All results below come from a machine-learned surrogate that estimates what the named method would give; none is a calculation or measurement. Some random noise has been added.

The relaxed separation energy per unit area for a film of TiN(001) on Ti-terminated Ti$_3$AlC$_2$(0001) with a sheet density of 6.2e14 hydrogen atoms per cm² at the interface (remark: this method has passed no lab check, and failed one on pairs that react), according to ML-r2SCAN+rVV10, is 1.8 J/m^2.
The ML-r2SCAN value of the work of separation (relaxed separated slabs minus the joined interface, per unit area, with the impurity on its preferred side) for In(101) bonded to C-terminated W$_2$C(110) with 11.3 atoms/nm² of oxygen in between (remark: not checked against measurements) is 1.2 J/m^2.
Turning to Ir(111) on KCl(001) with oxygen at an areal density of 12.3 nm^-2 between them (remark: not checked against measurements), the ML-r2SCAN relaxed separation work (lower of the values for leaving the impurity on the film or on the substrate) amounts to 0.2 J/m^2.
As for the Pb(001)/RuSi(110) stack with silicon at a dose of 9.1e14 cm^-2 between the layers (remark: this method has passed no lab check, and failed one on pairs that react), the relaxed interfacial work of separation with ML-r2SCAN+rVV10 comes out at 1.1 J/m^2.
For Nb(110) on HfSi(210) with phosphorus at a dose of 5.7e14 cm^-2 trapped beneath the film (remark: not checked against measurements), the ML-r2SCAN relaxed separation work (lower of the values for leaving the impurity on the film or on the substrate) is 2.5 J/m^2.
As for Al$_3$Sc(111)/MgF$_2$(110) with 11.8 hydrogen atoms per square nanometre between film and substrate (remark: not checked against measurements), the relaxed work of separation with ML-r2SCAN comes out at 0.2 J/m^2.
The ML-r2SCAN value of the relaxed separation work for the Sb(0001)/TaSi$_2$(10$\bar{1}$1) stack with 5.4e14 silicon atoms per square centimetre between the layers (remark: not checked against measurements) is 0.21 J/m^2.
With the ML-r2SCAN+rVV10 functional, the work of separation (relaxed separated slabs minus the joined interface, per unit area, with the impurity on its preferred side) for the Cr(110)/NiGe(210) interface after the addition of chlorine at an areal density of 13.0 nm^-2 (remark: this method has passed no lab check, and failed one on pairs that react) works out to 1.0 J/m^2.
